Predictions of a model fitted to DFT for known or invented materials (not first-principles results)

[ML-r²SCAN+rVV10] a-Zn0.47Si0.34Sn0.19O1.53 (remark: a learned potential made the glass): Young's modulus = 89 GPa
[ML-r²SCAN+rVV10] a-Ge31Se29Te40 (remark: a learned potential made the glass): Young's modulus = 19 GPa
[ML-r²SCAN+rVV10] a-Al0.64Hf0.25Ti0.11O1.68 (remark: a learned potential made the glass): Young's modulus = 153 GPa
[ML-r²SCAN+rVV10] a-Ge51Se31Te18 (remark: a learned potential made the glass): Young's modulus = 31 GPa
[ML-r²SCAN+rVV10] a-SiKBOxNy (Si:K:B = 58:30:12, O:N = 89:11) (remark: a learned potential made the glass): Young's modulus = 42 GPa
[ML-r²SCAN+rVV10] a-SiAlBOxNy (Si:Al:B = 66:22:12, O:N = 49:51) (remark: a learned potential made the glass): Young's modulus = 160 GPa
[ML-r²SCAN] a-Co9Hf29Si62 (remark: a learned potential made the glass; the modulus is about 15% above a fully relaxed glass's): Young's modulus = 142 GPa
[ML-r²SCAN+rVV10] amorphous As26Ta7Se67 (remark: a learned potential made the glass): Young's modulus = 16 GPa
[ML-r²SCAN+rVV10] a-Fe71H29 (mass density 2.713 g cm⁻³) (remark: a learned potential made the glass): Young's modulus = 255 GPa
[ML-r²SCAN+rVV10] a-As21In7Te72 (remark: a learned potential made the glass): Young's modulus = 20 GPa
[ML-r²SCAN+rVV10] a-Te0.56Hf0.36Lu0.08O1.96 (remark: a learned potential made the glass): Young's modulus = 65 GPa
[ML-r²SCAN+rVV10] amorphous Si72Mg19B9 oxynitride with 15% N (remark: a learned potential made the glass): Young's modulus = 89 GPa
[ML-r²SCAN+rVV10] amorphous Si64La36 oxide (remark: a learned potential made the glass): Young's modulus = 72 GPa
[ML-r²SCAN+rVV10] a-La0.48Si0.46B0.06O1.73 (remark: a learned potential made the glass): Young's modulus = 74 GPa
[ML-r²SCAN+rVV10] amorphous Al27Te73 (remark: a learned potential made the glass): Young's modulus = 23 GPa
[ML-r²SCAN+rVV10] a-SiYCaAlOxNy (Si:Y:Ca:Al = 46:22:17:15, O:N = 69:31) (remark: a learned potential made the glass): Young's modulus = 114 GPa
[ML-r²SCAN] a-N27Ta73 (remark: a learned potential made the glass; the modulus is about 15% above a fully relaxed glass's): Young's modulus = 216 GPa
[ML-r²SCAN+rVV10] a-Ta0.63La0.37O2.13 (remark: a learned potential made the glass): Young's modulus = 85 GPa
[ML-r²SCAN+rVV10] a-In0.42Si0.26Sn0.25Ba0.07O1.72 (remark: a learned potential made the glass): Young's modulus = 90 GPa
[ML-r²SCAN] Co52Nb30W18 amorphous alloy (remark: a learned potential made the glass; the modulus is about 15% above a fully relaxed glass's): Young's modulus = 159 GPa
[ML-r²SCAN+rVV10] a-Cu4Se62Te34 (remark: a learned potential made the glass): Young's modulus = 16 GPa
[ML-r²SCAN+rVV10] a-In0.54P0.46O1.96 (remark: a learned potential made the glass): Young's modulus = 73 GPa
[ML-r²SCAN+rVV10] a-BiYOxNy (Bi:Y = 90:10, O:N = 78:22) (remark: a learned potential made the glass): Young's modulus = 46 GPa
[ML-r²SCAN+rVV10] a-H28O11Si27Y34 (mass density 2.627 g cm⁻³) (remark: a learned potential made the glass): Young's modulus = 110 GPa
[ML-r²SCAN+rVV10] a-B0.66P0.24Y0.1O1.74 (remark: a learned potential made the glass): Young's modulus = 47 GPa
[ML-r²SCAN+rVV10] a-Si0.41Ti0.33Zr0.26O2 (remark: a learned potential made the glass): Young's modulus = 88 GPa
[ML-r²SCAN] amorphous W70Ni25Mo5 (remark: a learned potential made the glass; the modulus is about 15% above a fully relaxed glass's): Young's modulus = 207 GPa
[ML-r²SCAN+rVV10] a-AlTaOxNy (Al:Ta = 52:48, O:N = 61:39) (remark: a learned potential made the glass): Young's modulus = 153 GPa
[ML-r²SCAN+rVV10] amorphous B52Hf48 oxide (remark: a learned potential made the glass): Young's modulus = 95 GPa
[ML-r²SCAN+rVV10] a-Nb0.48Ta0.41La0.11O2.39 (remark: a learned potential made the glass): Young's modulus = 75 GPa
[ML-r²SCAN+rVV10] a-Ti0.56Al0.38Si0.06O1.81 (remark: a learned potential made the glass): Young's modulus = 133 GPa
[ML-r²SCAN+rVV10] a-Na0.46Si0.32B0.22O1.2 (remark: a learned potential made the glass): Young's modulus = 42 GPa